Estimated by a model fitted to DFT

Pm-3m Ti3AlC(110) on Pm-3m ScAl3(100) by ML-predicted r2SCAN+rVV10 → interface separation energy 3.37 J/m²
P63/mmc Ta4AlC3(0001) on I4/mmm Sr2TiO4(110) by ML-predicted r2SCAN+rVV10 (remark: this method failed a lab check: work of separation) → interface separation energy 1.6 J/m²